## Au(001)/M′-fergusonite-structured YTaO₄(010) stack
ML-r²SCAN+rVV10 results
remark: this method failed a lab check
work of separation: 0.54 J/m²

## Mo(110)/antifluorite-structured Li₂O(110) stack
ML-r²SCAN+rVV10 results
remark: this method failed a lab check
work of separation: 1.46 J/m²

## Zn(0001) on W2C(111) (ζ-Fe2N structure)
ML-r²SCAN+rVV10 results
remark: this method failed a lab check
work of separation: 2.61 J/m²

## Pt(111)/rock salt-structured BaO(001) stack
ML-r²SCAN+rVV10 results
remark: this method failed a lab check
work of separation: 1.19 J/m²